# Neural-network predictions for possibly hypothetical materials

When the largely disordered Pt₃Sr/a-HfO₂ interface, with 2 O/nm² at the interface is calculated with ML-r2SCAN (remark: a learned potential made the glass; this method failed a lab check), the effective work function is 4.64 eV.
When P-3m1 Ta2C(10-10) on I4/mmm La2O2Te(103) is calculated with ML-r²SCAN+rVV10 with HSE06 band edges (remark: this method failed a lab check), the barrier height ΦBn is 0.86 eV.
When intermetallic CaTi₂Zn₆ [P6/mmm] is calculated with ML-r2SCAN, the formation enthalpy is -0.21 eV per atom.
When Al21In3O34 [R3m] is calculated with ML-r2SCAN, the direction-averaged phonon thermal conductivity of the isotopically pure crystal at 300 K from the Boltzmann transport equation with r2SCAN is 5.8 W m-1 K-1.
We ran ML-r²SCAN with HSE06 band edges on a Zr_Dy center in dysprosium zinc sulfide Dy₂ZnS₄ [Pnma] (remark: further charges may be stable; 4f levels left out) and found that its (+/0) defect level above the top of the valence band is 2.43 eV.
We ran ML-r2SCAN on intermetallic ScOs₂BeHf₂(112̄8) [P6₃/mmc] and found that its WF is 3.72 eV.
We ran ML-r²SCAN+rVV10 with HSE06 band edges on monolayer BiOCl contacted by TiSe₂ (remark: this method failed a lab check) and found that its barrier height ΦBn is 0.79 eV.
We ran ML-HSE06 on C₁₆H₁₄CuO₆ [P2₁/c] and found that its estimated energy gap is 3.57 eV.
We ran ML-r²SCAN+rVV10 on Ge₁₉Te₂₈Se₂₂S₃₁ glass (remark: a learned potential made the glass) and found that its density is 4.08 g/cm³.
We ran an ML model of a dielectric-dependent hybrid with spin–orbit coupling on NaSbO₃/BaₓPb₁₋ₓTiO₃ (x = 0.5), coherently strained to (001)-oriented YInO₃ (remark: this method failed a lab check) and found that its valence-band offset (NaSbO₃ minus Ba₀.₅Pb₀.₅TiO₃) is -1.44 eV.
When GaP₁₋ₓSbₓ (x = 0.6875)/CdₓMg₁₋ₓS (x = 0.875), coherently strained to (001)-oriented InP is calculated with ML-HSE06 with spin–orbit coupling (remark: this method failed a lab check), the conduction-band offset (Cd₀.₈₇₅Mg₀.₁₂₅S minus GaP₀.₃₁₂₅Sb₀.₆₈₇₅) is -0.53 eV.
We ran ML-r2SCAN on a (105)-oriented surface of niobium indium carbide Nb₅InC₂ [Immm] and found that its WF is 3.86 eV.